Output of a DFT surrogate for known or invented materials (not simulated directly).

Calculations on CeH3Si3O6 (R3m) with ML-r2SCAN+U yield a mean phonon frequency of 671 cm-1. Calculations on Ca3Zn3TeO14P2 (P321) with ML-r2SCAN yield a mean phonon frequency of 408 cm-1. Calculations on Pb3Bi2Po2S4 (R-3m) with ML-r2SCAN+rVV10 yield a mean phonon frequency of 104 cm-1. With ML-r2SCAN, we obtain for La3ScGe4BiP3 (P2_12_12_1) a mean phonon frequency of 159 cm-1.